Surrogate-model predictions for known or invented materials (not calculations):

ScZrHgB3 (P-3m1, No. 164) by ML-DFT (r2SCAN) => K0 141 GPa
OsIBrO (R3m, No. 160) by ML-r2SCAN+U => K0 36 GPa
Y4InSi3 (Pmm2, No. 25) by ML-DFT (r2SCAN) => K0 83 GPa
CsAu (Fm-3m, No. 225) by ML-DFT (r2SCAN) => K0 10 GPa
MgMnNi3Ge3 (Cmcm, No. 63) by ML-DFT-LDA => K0 147 GPa
Sc12Ni6Ge (Im-3) by ML-DFT (r2SCAN) => K0 82 GPa
Sr2IrSe4 (I41/acd, No. 142) by ML-DFT (r2SCAN) => K0 48 GPa
Ca5Ag2N2 (C2/m, No. 12) by ML-r2SCAN+rVV10 => K0 44 GPa